Neural-network predictions for materials that may not exist (not simulated directly).

According to ML-r2SCAN, Ca3SiO5 (space group I4/mcm) has a r2SCAN-calculated ε_inf of 3.2.
According to ML-r2SCAN, Ca2Si2H7 (space group P-3) has a r2SCAN-calculated ε_inf of 5.1.
According to ML-r²SCAN and HSE06, GGG (space group #217) has a high-frequency relative permittivity of 3.6.
At the ML-r2SCAN level, MgGa3ZrN5 (space group R3m) shows a r2SCAN-calculated ε_inf of 6.3.
According to ML-HSE06, Ba4Zr2GeTe2S8 (space group #7) has a high-frequency relative permittivity of 6.6.
At the ML-HSE06 level, BaYCoAgSe2S2 (space group #82) shows a high-frequency relative permittivity of 6.5.
At the ML-r2SCAN level, KZn4ScO6 (space group R-3m) shows a r2SCAN-calculated ε_inf of 3.9.
At the ML-r2SCAN level, GaRhF6 (space group #148) shows a high-frequency relative permittivity of 3.0.
At the ML-r2SCAN level, C7H13Cl2N3OPt (space group #2) shows a r2SCAN-calculated ε_inf of 2.9.
At the ML-HSE06 level, RbKAg4Te3 (space group #62) shows a high-frequency relative permittivity of 7.3.
According to ML-r2SCAN, Ca6Dy4As6S3 (space group #12) has a high-frequency relative permittivity of 9.
According to ML-HSE06, NaCuMnSe2 (space group #156) has a high-frequency relative permittivity of 6.1.